Within ML-r2SCAN, YAs on CdSe(000-1) is found to have an areal energy density of the interface of -0.60 J/m².

Within ML-r2SCAN, Ca2InScTe5 in Cmc2_1 is found to have a bulk modulus B of 32.4 GPa.

Within ML-r2SCAN, AsGeMo6 in Pm-3 is found to have a G of 122 GPa.

P63/mmc V2AlC(0001) on P21/c HfO2(10-1) was studied in ML-r2SCAN+rVV10 with HSE06 band edges (remark: this method failed a lab check), where its Schottky barrier Φn equals 1.35 eV.

the gallium (010)–zircon-type hafnium silicate (100) interface was studied in ML-r2SCAN+rVV10 (remark: this method failed a lab check), where its ideal work of separation (W_sep) equals 0.75 J/m².

amorphous Ge42Te46Se12 was studied in ML-r2SCAN+rVV10 (remark: a learned potential made the glass), where its energy of formation ΔEf equals 0.02 eV atom⁻¹.

A (10-14)-oriented surface of InLa2Zr in R-3m was studied in ML-r2SCAN+rVV10, where its WF equals 3.16 eV.

Within ML-r2SCAN+rVV10, the point defect V_Ag (q = 0) in AgGaMgO3 in C222_1 (Ag-rich growth conditions) is found to have a defect formation enthalpy ΔHf of 1.10 eV.

Within ML-r2SCAN+rVV10, N2S2Sr5 in C2/m is found to have a formation energy from the elements of -1.45 eV atom⁻¹.

Within ML-r2SCAN, a (100)-oriented surface of Ru2Sc2Tm3 in C2/c is found to have a WF of 2.83 eV.

A (211)-oriented surface of AlLi2Ru in F-43m was studied in ML-r2SCAN, where its WF equals 3.44 eV.

the interface of InxGa1−xSb (x = 0.4375) with MgS0.5Se0.0625Te0.4375, pseudomorphic on InAs(110) was studied in ML-HSE06+SOC (remark: this method failed a lab check), where its electron barrier from In0.4375Ga0.5625Sb into MgS0.5Se0.0625Te0.4375 equals 0.48 eV.

A (011)-oriented surface of NO4Sb in P2_1/m (from the bulk band edges) was studied in ML-r2SCAN+rVV10, where its valence band maximum below the vacuum level equals 7.30 eV.

FSeTl in P2_1/m was studied in ML-r2SCAN+rVV10, where its effective hole mass equals 0.65 m_e.

Within ML-r2SCAN+rVV10 with HSE06 band edges, the Th2N2Te (101)/niobium dioxide (100) interface is found to have a hole barrier from Th2N2Te into NbO2 of 0.49 eV.

Within ML-HSE06+SOC, the interface of Si1−xGex (x = 0.03125) with germanium, pseudomorphic on Si0.5Ge0.5(110) (remark: this method failed a lab check) is found to have a hole barrier from Si0.96875Ge0.03125 into Ge of -0.81 eV.

Within ML-r2SCAN with HSE06 band edges, the point defect V_Al in AlGeMn in I4mm (defect formation energy minimized over growth conditions) (remark: further charges may be stable) is found to have a formation energy with the Fermi level at midgap of 1.37 eV.

a-Hf0.38Zr0.34Ti0.28O2 was studied in ML-r2SCAN+rVV10 (remark: a learned potential made the glass), where its energy of formation ΔEf equals -3.60 eV atom⁻¹.

Within ML-r2SCAN, C2Nb2V in Immm is found to have a G of 144 GPa.

the interface of Ca0.5Pb0.5Zr0.25Ti0.75O3 with calcium stannate, pseudomorphic on BaSnO3(001) was studied in an ML model of a dielectric-dependent hybrid+SOC (remark: this method failed a lab check), where its hole barrier from Ca0.5Pb0.5Zr0.25Ti0.75O3 into CaSnO3 equals 1.69 eV.

Within ML-r2SCAN, PbTi3O8 in P-1 is found to have an average LTC at room temperature excluding isotope scattering, from r2SCAN Boltzmann transport calculations of 3.3 W/m-K.

ordered Ba0.5Sr0.5Rh2As2 in I4/mmm was studied in ML-r2SCAN, where its formation energy from the elements equals -0.92 eV atom⁻¹.

AlRu3Y6 in P2_1/m was studied in ML-r2SCAN, where its predicted Eg equals 0.00 eV.

A (10-14)-oriented surface of Sc2SiTe in R-3m was studied in ML-r2SCAN+rVV10, where its E_surf equals 0.81 J/m².